IrFeTlO₆ (P312, trigonal), neutral O vacancy (VO), O-rich | ML-r²SCAN | defect formation enthalpy ΔH_f: 1.7 eV
NaSnPb2 (Cmcm), neutral Na vacancy, Na-rich | ML-r²SCAN | defect formation enthalpy ΔH_f: 1.0 eV
Hf₆Sr₈O₁₉ (C2/m, monoclinic), neutral O vacancy (VO), O-rich | ML-r²SCAN | defect formation enthalpy ΔH_f: 6.7 eV
ZnCu₄P₁₀ (R3m, rhombohedral), neutral Cu vacancy (VCu), Cu-rich | ML-r²SCAN | defect formation enthalpy ΔH_f: 1.2 eV
Al₃Ta₁₂C₈ (P6₃/mcm, hexagonal), neutral Al vacancy (VAl), Al-rich | ML-r²SCAN | defect formation enthalpy ΔH_f: 2.4 eV
Ta₃Sc₅N₈ (R3̄m, rhombohedral), neutral Ta vacancy (VTa), Ta-rich | ML-r²SCAN | defect formation enthalpy ΔH_f: 1.1 eV
SnTe (R3̄m, rhombohedral), neutral Te vacancy (VTe), Te-rich | ML-r2SCAN+rVV10 | defect formation enthalpy ΔH_f: 2.2 eV
PuAcO₅ (Immm, orthorhombic), neutral O vacancy (VO), O-rich | ML-HSE06 | defect formation enthalpy ΔH_f: 1.8 eV
ZnMgS₂ (P4̄m2, tetragonal), neutral S vacancy (VS), S-rich | ML-r²SCAN | defect formation enthalpy ΔH_f: 4.3 eV
RaBa₂Si₄Ge₂O₁₅ (Pbam, orthorhombic), neutral Ba vacancy (VBa), Ba-rich | ML-r²SCAN | defect formation enthalpy ΔH_f: 11.3 eV
Ge₃Au₂ (I4/mmm, tetragonal), neutral Ge vacancy (VGe), Ge-rich | ML-r²SCAN | defect formation enthalpy ΔH_f: 0.3 eV
Ru₃Ba₈N₈ (Cccm, orthorhombic), neutral N vacancy (VN), N-rich | ML-r²SCAN | defect formation enthalpy ΔH_f: 1.6 eV